Output of a DFT surrogate for possibly hypothetical materials.

formula; space group; system; theory; result
(023) Nb₂Te₅ surface; Cmcm; -; an ML model of the study of adsorption in HSE06+D4 (starting from r2SCAN's structures); adsorption energy of CO by HSE06+D4 -0.55 eV
(110) Ba₂(BO₃)F surface; Pnma; from the bulk band edges; ML-HSE06; ionization potential 5.18 eV
(012) Sr₄NiIn surface; P-1; -; ML-RPBE; adsorption energy of H by RPBE -0.64 eV
CaFe₂Si₂; I4/mmm; -; ML-r2SCAN; mean linear thermal expansion at 300 K 10.7 ppm/K